# Estimates from a network trained on simulations for real and hypothetical materials (not first-principles results)

YbOBr (space group P4/nmm); ML-r2SCAN+rVV10; E_coh with spin-orbit coupling 5.16 eV atom⁻¹
K2YInCl6 (space group R3); ML-r2SCAN+rVV10; E_coh with spin-orbit coupling 3.82 eV atom⁻¹
AgTi5 (space group P-62m); ML-DFT-r2SCAN; E_coh with spin-orbit coupling 4.30 eV atom⁻¹
In3Sn2Au2 (space group P-1); ML-DFT-r2SCAN; E_coh with spin-orbit coupling 2.93 eV atom⁻¹
ScNbCo2Mo4Os6 (space group R-3m); ML-DFT-r2SCAN; E_coh with spin-orbit coupling 6.32 eV atom⁻¹
La3YAg4 (space group Cmmm); ML-r2SCAN+rVV10; E_coh with spin-orbit coupling 3.94 eV atom⁻¹
Ta5Ru6Cu (space group Immm); ML-DFT-r2SCAN; E_coh with spin-orbit coupling 6.90 eV atom⁻¹
MgCd2O3 (space group P-3m1); ML-DFT-r2SCAN; E_coh with spin-orbit coupling 3.82 eV atom⁻¹